Compound; Space group; Case; Theory; Remark; Result
amorphous Sb15As10Ge10Se65; -; -; ML-r2SCAN+rVV10; a learned potential made the glass; ΔEf -0.1 eV/atom
AgScTiTe4; P4122; (110) surface; ML-DFT-r2SCAN; -; ionization potential 5.2 eV
orthorhombic CaAlON; Pmn21; temperature: 300; ML-DFT-r2SCAN; -; direction-averaged phonon thermal conductivity of the isotopically pure crystal at 300 K from the Boltzmann transport equation with r2SCAN 14 W m-1 K-1
monoclinic Co30OsAl9(211) slab; C2/m; -; ML-RPBE; -; CO adsorption energy (RPBE) -1.9 eV